Surrogate-model predictions

compound	functional	separation work [J/m²]
MgBe2N2(0001)/MgTe(10-10)	estimated r2SCAN+rVV10	0.38